Surrogate-model predictions

LaZn₅(0001) (P6/mmm)/ZnSiO₃(100) (C2/c); ML-predicted r²SCAN+rVV10 (remark: this method failed a lab check: work of separation); work of separation: 2.28 J/m²
ZrRh₃(111) (Pm-3m)/GeO₂(10-10) (P3₁21); ML-predicted r²SCAN+rVV10 (remark: this method failed a lab check: work of separation); work of separation: 3.51 J/m²